Estimated by a model fitted to DFT

Crystal; Space group; Case; Functional; Remark; Result
4H-SiC; -; Cr interstitial adjacent to one B atom in place of a host C atom; ML-estimated HSE06; -; charge-conserving binding energy for B_C(-1) + Cr_i(+1) → B_C–Cr_i(0) 1.11 eV
α-GaN; -; V_Ga-Be_i complex; ML-HSE06; -; neutral-state association energy 7.86 eV
polar orthorhombic HfO2; -; complex of one La atom in place of a host Hf atom and an interstitial Hf atom at nearest-neighbour separation; estimated HSE06; -; Fermi-level-dependent binding energy at the host's own trapped hole's level 0.37 eV
B4 ZnO; -; nitrogen atom occupying an oxygen site beside beryllium in place of one zinc atom; ML-estimated HSE06; -; binding energy with the Fermi level at the conduction band's bottom -0.04 eV
SiGe, ordered as zinc blende (the real alloy is random); -; Ga_Si-C_i pair; ML-estimated HSE06; -; binding energy for all-neutral constituents 0.77 eV
WS2; P63/mmc; Sn(i) in the +2 charge state, bulk 2H; ML-estimated HSE06; -; migration energy 1.45 eV
Hf0.5Zr0.5O2 in hafnia's polar orthorhombic form, with Hf and Zr in alternate (001) planes; -; nearest-neighbor pair of a F_i interstitial and Re replacing a Hf atom; ML-predicted HSE06; shallow levels aren't counted; 0/-1 thermodynamic level (from VBM) 3.9 eV
C; Fd-3m; P substituting for C and an extra Na atom between lattice sites on neighbouring sites; surrogate HSE06; -; energy lowering upon pairing, P_C(0) + Na_i(+1) → P_C–Na_i(+1) 0.2 eV
monoclinic ZrO2; -; copper substituting for zirconium paired with a Be_i interstitial; ML-predicted HSE06; -; pair binding energy for a Fermi level at mid-gap 2.2 eV
bixbyite Sc2O3; -; nearest-neighbour configuration of As at a site normally held by Sc and the C_Sc substitutional defect; ML-estimated HSE06; -; pair binding energy at total charge -3 1.86 eV
Rh; Fm-3m; migration of interstitial F, fcc; ML-predicted r2SCAN; -; energy barrier for diffusion (excluding formation) 0.77 eV
beta-Ga2O3; C2/m; Li interstitial immediately neighbouring the O monovacancy; surrogate HSE06; shallow levels aren't counted; charge transition level (+3/+1) below the conduction band minimum 1.79 eV